Surrogate-model predictions

According to surrogate HSE06, a nearest-neighbor pair of hafnium on the aluminum site and a calcium atom occupying an aluminum site in α-Al2O3 has a E_B (neutral) of 6.5 eV. According to estimated HSE06, the O_i-Zr_i complex in HfZrO4 (space group Pc) (an ordered alloy) has a binding energy (positive if they attract) (O_i(-2) + Zr_i(+1) → O_i–Zr_i(-1)) of 0.87 eV. According to ML-predicted HSE06, the B_Ga-Cu_i pair in hexagonal GaN has a binding energy associated with B_Ga(0) + Cu_i(+2) → B_Ga–Cu_i(+2) of 0.99 eV. At the estimated HSE06 level, substitutional Ca on the C site with Mg occupying one Si site as its nearest neighbour in 4H-SiC shows a binding energy when E_F lies at mid-gap of 2.16 eV.